Note: every value here is a machine-learned estimate of the named method's result; none was calculated or measured. Some random noise has been added.

At the surrogate r2SCAN+rVV10 level, the relaxed adhesion energy (work per area to split the interface, minimized over which surface keeps the impurity) for Pd(001) in contact with MoC(10-10) (tungsten carbide structure) across an interface containing 10.9 atoms of N per square nanometre (remark: this method has passed no lab check, and failed one on pairs that react) is 2.5 J/m².
Surrogate HSE06 predicts the neutral binding energy (referenced to the two isolated neutral defects, positive if pairing is favoured) for Sc at a site normally held by Al as a nearest neighbour of the vanadium interstitial in rhombohedral LaAlO3 to be 0.83 eV.
In this work, the pair stabilization energy (energy saved by combining two neutral defects into a neutral complex) for an adsorbed Fe atom in the first coordination shell of W occupying one Te site in monolayer MoTe2 at the surrogate HSE06 level is 1.52 eV.
The surrogate r2SCAN+rVV10 number for the work of separation (relaxed separated slabs minus the joined interface, per unit area, with the impurity on its preferred side) of the Ni(111)-on-VN(110) (rock salt structure) interface carrying 1.0e15 atoms/cm² of H (remark: this method has passed no lab check, and failed one on pairs that react) is about 2.29 J/m2.
Our surrogate r2SCAN estimate of the dopant segregation energy for P occupying one Si site at the interface of SiGe(110) with an overlayer of Sc (remark: an idealized interface) is -1.9 eV.
Surrogate HSE06 association energy (energy released on pairing, with all species neutral) for the nearest-neighbour pair of the Fe-on-Si substitution and a single Al interstitial in SiGe: 2.5 eV.
The defect-pair binding energy (all species neutral, positive for attraction) that surrogate HSE06 assigns to a defect pair in SiGe with Fe at a site normally held by Si next to Zr at an interstitial site is 2.3 eV.
Here the dopant segregation energy (best interface site relative to the semiconductor interior, negative if the interface is preferred) for S at an interstitial site at the buried interface of MoSi2 (MoSi2 type)-covered Ge(110) (remark: an idealized interface) is given by surrogate r2SCAN as about -1.6 eV.
In the case of the complex formed when an interstitial Fe atom joins a monovacancy with three N substituted in its first shell in Ge (Fd-3m) (remark: all defects neutral), the incremental interstitial binding energy from surrogate HSE06 is 1.80 eV.
Turning to a pair of adjacent defects in Si (Fd-3m) comprising O occupying one Si site and the Mn interstitial, the surrogate HSE06 pair binding strength (energy by which the neutral pair lies below its separate neutral constituents) amounts to 2.04 eV.
When the Ni3Sb/Si(111) heterointerface hosting Ge at a site normally held by Si (remark: an idealized interface) is treated with surrogate r2SCAN, the interfacial dopant segregation energy is about -0.02 eV.
For the relaxed separation work (lower of the values for leaving the impurity on the film or on the substrate) for the TiAl(101)/Ti-ended Mn5Si3-type Ti5Si3(0001) interface with 3.1 atoms of N per square nanometre (remark: not checked against measurements), the surrogate r2SCAN value is 2.6 J/m2.
We consider the RuAl(110)-on-Al2O3(100) (β-gallia structure) interface carrying B at a dose of 4.1e14 cm^-2 (remark: this method failed a lab check: a work of adhesion's change between two substrates), for which the surrogate r2SCAN+rVV10 relaxed separation work is 0.64 J/m2.
Entry for Sn on the Si sublattice located at the Si(001)/Zn boundary (remark: an idealized interface): surrogate r2SCAN segregation energy (energy change on moving the dopant from inside the semiconductor to its most stable interface site) = about -0.8 eV.
For the stepwise interstitial binding energy for an extra Fe atom between lattice sites attached to a single Si2V defect in germanium (remark: all defects neutral), the surrogate HSE06 value is 3.9 eV.
The cluster binding energy (isolated neutral vacancy and dopants minus the neutral cluster) for a monovacancy with one P and three B substituted in its first shell in Si (Fd-3m), according to surrogate HSE06, is 3.8 eV.
Here the work of separation after relaxation for the interface between Ru(0001) and C-ended ζ-Fe2N-type W2C(110) containing 8.4e14 atoms/cm² of Al (remark: this method has passed no lab check, and failed one on pairs that react) is given by surrogate r2SCAN+rVV10 as about 3.5 J/m2.
With the surrogate r2SCAN functional, the best-site segregation energy for C on a host lattice site at the interface of Si(001) with an overlayer of TaGe2 (CrSi2 type) (remark: an idealized interface) works out to 0.0 eV.
